# Output of a DFT surrogate for materials that may not exist

We ran ML-DFT (r2SCAN) on ScHf2Co9 (R-3m) and found that its ρλ along the most favorable axis is 14.0 ×10⁻¹⁶ Ω m².
We ran ML-DFT (r2SCAN) on Sc4Ga2N (I4/mmm) and found that its ρλ along the most favorable axis is 24.5 ×10⁻¹⁶ Ω m².
We ran ML-DFT (r2SCAN) on BaMg₁₆AlInGa₂ (P3̄m1) and found that its ρλ along the most favorable axis is 17.6 ×10⁻¹⁶ Ω m².
We ran ML-DFT (r2SCAN) on Ni₂Ge₂Sb (P2₁/m) and found that its ρλ along the most favorable axis is 11.5 ×10⁻¹⁶ Ω m².
When LaY₂Ni₂B₂N₃ (I4/mmm) is calculated with ML-DFT (r2SCAN), the ρλ along the most favorable axis is 14.1 ×10⁻¹⁶ Ω m².
When Au₃Ge₂Se₂ (C2/m) is calculated with ML-r2SCAN+rVV10, the ρλ along the most favorable axis is 19.1 ×10⁻¹⁶ Ω m².
When YCoNiP2 (P4/nmm) is calculated with ML-DFT (r2SCAN), the ρλ along the most favorable axis is 14.9 ×10⁻¹⁶ Ω m².
When Zr2Ru3Al2 (C2/m) is calculated with ML-DFT (r2SCAN), the ρλ along the most favorable axis is 14.3 ×10⁻¹⁶ Ω m².
We ran ML-DFT (r2SCAN) on Ba₆Ti₁₆Ag₃N₈O₃ (R3̄m) and found that its ρλ along the most favorable axis is 26.2 ×10⁻¹⁶ Ω m².
When Zr₄IrCu₂Al (I4/m) is calculated with ML-DFT (r2SCAN), the ρλ along the most favorable axis is 17.3 ×10⁻¹⁶ Ω m².
We ran ML-DFT (r2SCAN) on Zr3Rh2Ir (P4/mmm) and found that its ρλ along the most favorable axis is 6.61 ×10⁻¹⁶ Ω m².
We ran ML-DFT (r2SCAN) on MoNiAu₂ (P4/mmm) and found that its ρλ along the most favorable axis is 8.1 ×10⁻¹⁶ Ω m².
When Zr₂GaC (Cmcm) is calculated with ML-DFT (r2SCAN), the ρλ along the most favorable axis is 12.0 ×10⁻¹⁶ Ω m².
We ran ML-DFT (r2SCAN) on Sc4Ir2Ti (R-3m) and found that its ρλ along the most favorable axis is 17.8 ×10⁻¹⁶ Ω m².
When AuSe2 (P63mc) is calculated with ML-r2SCAN+rVV10, the ρλ along the most favorable axis is 20.0 ×10⁻¹⁶ Ω m².
We ran ML-DFT (r2SCAN) on Hf₄NbN₂ (Cmcm) and found that its ρλ along the most favorable axis is 13.3 ×10⁻¹⁶ Ω m².